Machine-learned estimates follow: all values approximate what the named method would give, and none is a calculation or measurement. Some random noise has been added.

This section concerns a film of osmium(0001) on β-gallia-structured gallium oxide (100) with 9.5 atoms/nm² of C at the interface (remark: not checked against measurements), whose work of separation (relaxed, with the impurity staying on whichever surface gives the lower energy) in ML-estimated r2SCAN is 0.37 J/m².
The value we adopt for the ML-estimated r2SCAN+rVV10 relaxed work of separation of nickel disilicide (110) coated with beryllium(0001), with Ti at a coverage of 0.22 ML at the boundary (remark: this method has passed no lab check, and failed one on pairs that react) is about 2.2 J/m².
[ML-estimated r2SCAN] The work of separation for silver(111) on Al-terminated Ti2AlC(0001) with an amount of Si equivalent to 0.56 ML where the two meet (remark: not checked against measurements) is about 1.7 J/m².
Evaluating the interfacial work of separation for magnesium(0001) deposited over B at an areal density of 5.1 nm^-2 on titanium nitride (001) (remark: this method has passed no lab check, and failed one on pairs that react) with ML-estimated r2SCAN+rVV10 gives about 1.57 J/m².
The short answer is that the ML-estimated r2SCAN work of separation (relaxed, with the impurity staying on whichever surface gives the lower energy) for calcium(111) bonded to Ti-terminated Ti2AlC(0001) with 12.4 atoms/nm² of O in between (remark: not checked against measurements) is about 2.92 J/m².
Estimated relaxed work of separation (cost per unit area of detaching the film, with the impurity on the more favourable face) for the antimony(0001)-on-ruthenium diboride (110) interface carrying 0.88 ML of C (remark: this method has passed no lab check, and failed one on pairs that react) (ML-estimated r2SCAN+rVV10): about 1.20 J/m².
Note on nickel(111) deposited over an amount of B equivalent to 2/3 ML on α-silicon nitride-structured silicon nitride (0001) (remark: not checked against measurements): work of separation (relaxed separated slabs minus the joined interface, per unit area, with the impurity on its preferred side) with ML-estimated r2SCAN is 1.67 J/m².
